README: all listed values are machine-learned estimates of what the stated method would give and should not be cited as calculations or measurements. Some random noise has been added.

Estimated r²SCAN dopant segregation energy for PdGe on Si(001) with Cl at an interstitial site at the interface (remark: an idealized interface): -1.6 eV.
Estimated r²SCAN | the Ti5Si3 (Mn5Si3 type)/SiGe(001) interface with N on a host lattice site (remark: an idealized interface) | best-site segregation energy (interface minus semiconductor interior) | about -4.96 eV
As for Zr at an interstitial site at the Ge(001) face beneath a layer of amorphous Lu0.8Nb0.2O1.7 (remark: an idealized interface; a learned potential made the glass), the dopant segregation energy with estimated r²SCAN comes out at -4.68 eV.
Modelling the Sc_i defect at an interface site in the YIn3/Si(110) stack (remark: an idealized interface) with estimated r²SCAN, one finds that the segregation energy per dopant atom is -2.2 eV.
The estimated HSE06 number for the association energy (isolated defects minus complex) for neutral pair from neutral constituents of Cl on Ge's site next to interstitial S in diamond-cubic Ge (Fd-3m) is 2.1 eV.
Going by estimated r²SCAN, the interface segregation energy for one Ru atom in an interstitial position at the junction of amorphous Zr0.9Y0.1O1.95 and Si(001) (remark: an idealized interface; a learned potential made the glass) should be 0.1 eV.
The value we adopt for the estimated r²SCAN best-site segregation energy of W at an interstitial site located at the Si(110)/HfRu (relaxed from COD 1538250) boundary (remark: an idealized interface) is -3.2 eV.
Estimated r²SCAN puts the interfacial segregation energy (energy at the preferred interface site, taking the semiconductor interior as zero) for Bi on the Si sublattice at the interface of NbIr on Si(110) (remark: an idealized interface) at -0.87 eV.
In this work, the segregation energy (energy change on moving the dopant from inside the semiconductor to its most stable interface site) for the Ta_i defect at the buried interface of ScSi (CrB type)-covered SiGe(110) (remark: an idealized interface) at the estimated r²SCAN level is -1.7 eV.
With the estimated HSE06 functional, the Eb (positive if bound) for neutral defects for a complex of arsenic on the carbon site and rhenium on the silicon site in 3C-silicon carbide (F-43m) works out to 2.2 eV.
